Neural-network predictions for materials that may not exist (not simulated directly)

crystal & symmetry & case & theory & remark & result \\
\hline
VCo3Al2 & P4/mmm & (100) surface & ML-r²SCAN & - & ΔE_H* (r2SCAN) -0.97 eV \\
RbClO3 (rubidium chlorate) & No. 160 & V_O & ML-HSE & further charges may be stable & charge-state transition level (-/0) referenced to the VBM 5.23 eV \\
a-P20.2Mg14.6O65.2 & - & - & ML-r²SCAN & a learned potential made the glass & ε_s 5.87 \\
Ni12Ga2In4Y9 & No. 12 & - & ML-r²SCAN & - & ρ(300 K) 69 μΩ-cm \\